README: all listed values are machine-learned estimates of what the stated method would give and should not be cited as calculations or measurements. Some random noise has been added.

Note that the surrogate r2SCAN+rVV10 relaxed film-substrate work of separation for a layer of Rh(001) on a substrate of orthorhombic perovskite-type LaScO3(100) with 3.3e14 atoms/cm² of H sandwiched between them (remark: this method failed a lab check: a work of adhesion's change between two substrates) is 1.9 J/m².
The short answer is that the surrogate r2SCAN segregation energy (final minus initial energy as the dopant leaves the semiconductor interior for the best interface site) for the P_Ge substitutional defect at an interface site in the amorphous HfO2/Ge(001) stack (remark: an idealized interface; a learned potential made the glass) is -1.0 eV.
Estimated energy of segregation (dopant at the optimal interface site minus dopant in the semiconductor) for the YIn3 (relaxed from COD 1539399)/Ge(111) interface with a single Ru interstitial (remark: an idealized interface) (surrogate r2SCAN): -3.0 eV.
The value we adopt for the surrogate HSE06 defect-pair binding energy (all species neutral, positive for attraction) of a pair of adjacent defects in α-Al2O3 comprising a vacancy left by a missing O atom and interstitial Cr is about 3.8 eV.
